Learned estimates of DFT results (not first-principles results):

At the ML-r2SCAN+rVV10 level, the MoB2(10−14) (rhombohedral MoB2 type)–Pb(001) interface (remark: this method failed a lab check) shows a work of separation W_sep of 1.59 J/m^2. At the ML-r2SCAN+rVV10 level, the TaN-terminated Ta2N(10−11) (ε-Fe2N type)–Pb(001) interface (remark: this method failed a lab check) shows a work of separation W_sep of 1.33 J/m^2.